ML estimates for materials that may not exist (not first-principles results)

Q: What does ML-r²SCAN+rVV10 give for TiLi$_2$S$_3$ in Fddd, orthorhombic?
A: The estimated energy gap is 1.05 eV.

Task: estimate the ML-r²SCAN+rVV10 result for Os$_{36}$H$_{36}$N$_2$Si$_2$ in P$\bar{1}$, triclinic.
Answer: estimated energy gap 0.00 eV

Task: estimate the ML-r²SCAN+rVV10 result for Nb$_3$TiS$_6$ in Pm, monoclinic.
Answer: estimated energy gap 0.00 eV

Q: What does ML-r²SCAN+rVV10 give for Ag2CuSe4Te in I-42m?
A: The estimated energy gap is 0.00 eV.

Task: estimate the ML-r2SCAN result for Zn$_4$Ga$_{18}$Ge$_8$Rh$_{15}$ in I4mm, tetragonal.
Answer: estimated energy gap 0.00 eV

Q: What does ML-r2SCAN give for ordered Y$_4$As$_2$PSe$_{0.5}$S$_{0.5}$ in P2/m, monoclinic?
A: The estimated energy gap is 0.00 eV.

Task: estimate the ML-r2SCAN result for Y$_2$LaSi$_2$Te in Pmmn, orthorhombic.
Answer: estimated energy gap 0.00 eV

Task: estimate the ML-r²SCANh result for UTe15O48 in R-3.
Answer: estimated energy gap 2.83 eV